Estimated by a model fitted to DFT

Task: estimate the estimated HSE06 result for B on Hf's site next to Ti on Hf's site in monoclinic HfO2 [P21/c].
Answer: reaction energy gain for B_Hf(-1) + Ti_Hf(-1) → B_Hf–Ti_Hf(-2) 0.1 eV